Estimates for ideal, clean interfaces

| compound | functional | remark | result |
|---|---|---|---|
| Ag4SiO4(101) (P4_2/n) on a BN(0001) (P6_3/mmc) substrate | surrogate r2SCAN+rVV10 | - | separation work 0.5 J/m² |
| YF3(010) (Pnma) on a SiB3(100) (Imma) substrate | surrogate r2SCAN+rVV10 | - | separation work 1.2 J/m² |
| P4/mcc NbTe4(110) on Pm-3m TiIr3(110) | surrogate r2SCAN+rVV10 | - | separation work 2.3 J/m² |
| P63/mmc Re(10-10) on Pm-3m Fe4N(111) | surrogate r2SCAN+rVV10 | - | separation work 5.6 J/m² |
| LaCu2(0001) (P6/mmm) on a CeO2(111) (Fm-3m) substrate | surrogate r2SCAN+rVV10 | this method failed a lab check: work of separation | separation work 2 J/m² |
| P6/mmm LaZn5(10-10) on Cmce P(010) | surrogate r2SCAN+rVV10 | this method failed a lab check: work of separation | separation work 1.4 J/m² |
| Al(111) (Fm-3m) on an Al2Ge2O7(100) (C2/c) substrate | surrogate r2SCAN+rVV10 | this method failed a lab check: work of separation | separation work 1.6 J/m² |
| ZrRu(110) (Pm-3m) on a TiSe(10-10) (P6_3/mmc) substrate | surrogate r2SCAN+rVV10 | - | separation work 2.3 J/m² |
| Co2MnSn(100) (Fm-3m) on a Li3NbO4(100) (I-43m) substrate | surrogate r2SCAN+rVV10 | this method failed a lab check: work of separation | separation work 1.9 J/m² |
| Ir2Si(001) (Pnma) on a TaTe2(20-1) (C2/m) substrate | surrogate r2SCAN+rVV10 | - | separation work 1.1 J/m² |
| P63/mmc Hf2S(10-12) on I4/mmm Na4OI2(001) | surrogate r2SCAN+rVV10 | this method failed a lab check: work of separation | separation work 0.5 J/m² |
| ZrSiS(001) (P4/nmm) on a SrGd2O4(001) (Pnma) substrate | surrogate r2SCAN+rVV10 | this method failed a lab check: work of separation | separation work 0.6 J/m² |
| Rh(001)/Nb-terminated 211 MAX-structured Nb2AlC(0001) interface | surrogate r2SCAN+rVV10 | this method has passed no lab check, and failed one on pairs that react | ideal work of separation (W_sep) 6.5 J/m² |
| PtTe2(0001) (P-3m1) on a NdMg2(111) (Fd-3m) substrate | surrogate r2SCAN+rVV10 | - | separation work 1.8 J/m² |
| Ba3SnO(100) (Pm-3m) on a HfSi2(010) (Cmcm) substrate | surrogate r2SCAN+rVV10 | - | separation work 1.6 J/m² |
| Na(110) (Im-3m) on a RbSmSe2(10-14) (R-3m) substrate | surrogate r2SCAN+rVV10 | this method failed a lab check: work of separation | separation work 0.5 J/m² |